These calculated values have been blurred a little, so none is exact.

The approximate r²SCAN ΔE for solute transfer (bulk GaN → bulk In0.25Ga0.75N) for the Mg-on-Ga or Mg-on-In substitutional defect at the interface of In0.25Ga0.75N on (0001) GaN (sheet concentration of 2.85×10¹⁴ atoms/cm²) is about -0.2 eV.
In this work, the partitioning energy (bulk Si minus bulk Si0.75Ge0.25) for selenium occupying germanium or silicon sites at the interface of silicon grown on (001)-oriented Si0.75Ge0.25 (sheet concentration of 1.66×10¹⁴ atoms/cm²) (remark: the alloy is an ordered stand-in) at the approximate HSE level is 0.09 eV.
What does approximate HSE give for the partition energy ΔE_part (in Ge relative to in Si) of a substitutional Sb impurity (Ge or Si site) at the Ge-on-Si(111) interface (sheet concentration of 1.95×10¹⁴ atoms/cm²)? about 0.31 eV.
Entry for Bi in place of Ge or Si at the interface of Si0.75Ge0.25 on Si(001) (1.69×10¹⁴ per cm²) (remark: the alloy is an ordered stand-in): approximate r²SCAN transfer energy from bulk Si to bulk Si0.75Ge0.25 = -0.1 eV.
Going by approximate r²SCAN, the transfer energy from bulk Ge to bulk GaAs for the copper interstitial defect at the interface formed by GaAs on the (001) face of germanium (sheet concentration of 1.55×10¹⁴ atoms/cm²) (remark: another sort of site lies lower) should be 0.13 eV.
For reference, the approximate r²SCAN ΔE for solute transfer (bulk GaN → bulk Al0.25Ga0.75N) for interfacial N-site Te in the Al0.25Ga0.75N/GaN(0001) heterostructure (sheet concentration of 2.85×10¹⁴ atoms/cm²) is 0.33 eV.
